Estimated by a model fitted to DFT

cubic CdTe, F_Te-F_Te complex by ML-predicted DFT-HSE06 (remark: shallow levels aren't counted) → (0/+2) defect level above the top of the valence band 1.15 eV
bixbyite In2O3, diffusion of interstitial Re, q=+1 by ML-predicted DFT-HSE06 → migration barrier 1.94 eV
monoclinic ZrO2, La_Zr-Co_i complex by ML-estimated DFT-HSE06 → pairing energy for (La_Zr–Co_i)^{-1} formed from La_Zr^{-1} + Co_i^{0} (energy released on pairing) 0.31 eV
beta-SiC, Be_Si-O_i complex by surrogate DFT-HSE06 → pairing energy for (Be_Si–O_i)^{-1} formed from Be_Si^{-1} + O_i^{0} (energy released on pairing) 1.34 eV
ZrHfO4 in Pc, B_Hf-H_i complex, ordered alloy phase by estimated DFT-HSE06 (remark: shallow levels aren't counted) → (+1/+2) defect level above the top of the valence band 0.73 eV
α-Al2O3 in R-3c, N on O's site next to interstitial Li by ML-DFT-HSE06 → pairing energy for EF at the VBM (energy released on pairing) -1.08 eV
BN in F-43m, K on B's site next to Sn on B's site by estimated DFT-HSE06 → pairing energy for (K_B–Sn_B)^{0} formed from K_B^{-1} + Sn_B^{+1} (energy released on pairing) 1.29 eV
monoclinic HfO2 in P2_1/c, In_Hf-Na_Hf complex by surrogate DFT-HSE06 (remark: shallow levels aren't counted) → (-4/-2) defect level above the top of the valence band 2.06 eV
ZB InP, As_P-F_i complex by ML-DFT-HSE06 → pairing energy for neutral defects (energy released on pairing) 0.07 eV
alpha-quartz SiO2 in P3_221, C_O-Li_Si complex by ML-DFT-HSE06 (remark: shallow levels aren't counted) → (-1/+1) defect level above the top of the valence band 3.87 eV
wurtzite GaN in P6_3mc, As_Ga-Y_Ga complex by ML-DFT-HSE06 → pairing energy for neutral defects (energy released on pairing) 0.34 eV
cubic Y2O3 in Ia-3, Sr_Y-F_i complex by surrogate DFT-HSE06 (remark: shallow levels aren't counted) → (0/+1) defect level above the top of the valence band 0.43 eV
zircon-type ZrSiO4, diffusion of interstitial Br, q=-1 by surrogate DFT-HSE06 → migration barrier 0.16 eV
orthorhombic YF3, diffusion of interstitial Hf, q=+4 by ML-estimated DFT-HSE06 → migration barrier 2.32 eV
diamond-cubic C, migration of the Zr_C–V_C pair, q=-2 by estimated DFT-r2SCAN → migration barrier 8.64 eV
2H-WS2 in P63/mmc, Mn on W's site next to N on S's site by ML-DFT-HSE06 → pairing energy for (Mn_W–N_S)^{-2} formed from Mn_W^{-1} + N_S^{-1} (energy released on pairing) -0.54 eV
zinc blende ZnTe, Ti_Zn-W_Zn complex by ML-DFT-HSE06 → pairing energy for (Ti_Zn–W_Zn)^{0} formed from Ti_Zn^{0} + W_Zn^{0} (energy released on pairing) 0.22 eV
wurtzite AlN in P63mc, As on N's site next to interstitial Ni by estimated DFT-HSE06 (remark: shallow levels aren't counted) → acceptor ionization energy (-1/0) 5.4 eV
hexagonal La2O3 in P-3m1, Ge on La's site next to Mg on La's site by estimated DFT-HSE06 → pairing energy for (Ge_La–Mg_La)^{-4} formed from Ge_La^{-3} + Mg_La^{-1} (energy released on pairing) -0.02 eV
wurtzite ZnO, Al_Zn-Ni_Zn complex by surrogate DFT-HSE06 → pairing energy for (Al_Zn–Ni_Zn)^{+1} formed from Al_Zn^{+1} + Ni_Zn^{0} (energy released on pairing) -0.06 eV
rutile GeO2, migration of the Ca_Ge–V_Ge pair, q=-6 by surrogate DFT-HSE06 → migration barrier 2.49 eV
MgO in Fm-3m, B on Mg's site next to Y on Mg's site by ML-predicted DFT-HSE06 (remark: shallow levels aren't counted) → (-2/-1) defect level above the top of the valence band 6.39 eV
wurtzite BeO, migration of the As_O–V_O pair, q=+1 by surrogate DFT-r2SCAN → migration barrier 3.35 eV
alpha-Ge, Mg_Ge-Li_i complex by ML-estimated DFT-HSE06 → pairing energy for neutral defects (energy released on pairing) 1.46 eV